Estimates, from a fitted model

For each compound: ML-estimated ΔH_f [eV/atom]; ML-estimated Debye temperature θ_D [K]
Nb2RuP: -0.75, 378
Ni2C2: 0.16, 559
Co2Gd3O15Ta3: -3.05, 426
CuBaO2: -1.87, 326
Cs2TiGa2I12: -0.94, 101
SeI2 [C2/m, no. 12]: 0.04, 113
SrH2O2: -2.01, 337
ZrK2Te3 [C2/c, no. 15]: -1.18, 146
Rh2RuIn: -0.19, 303
Cd2Ge: 0.01, 231
SrLa4Sb2Se10: -1.66, 228
Bi3Tm4: -0.87, 185
IrCa3: -0.32, 223
PrAgCl4: -2.01, 193
NaTeF3: -2.19, 227
CrCu2O5: -1.23, 357
Ce10Si6.4Eu1.6O3: -1.43, 257
Li2H2MoO5 [P2_1, no. 4]: -1.87, 354
InTiMn2: -0.21, 338
LaSn2: -0.72, 218
ScGdF6: -4.28, 357
Pd11Ru2: 0.05, 311
La4Mn3O4: -2.29, 310
CaS5H2Se: -0.54, 259
Eu12CsBr19O6: -2.62, 172
AuMg2Br4Cl3: -1.22, 150
H8Pd3: 0.05, 312
CsAuCl4 [C2/c]: -1.09, 110
AlN2Rb3: -0.42, 207
Os0.98Ta0.02Cl4: -0.60, 145
TiNa2Cl6: -1.93, 211
Sr3W5O18: -2.56, 308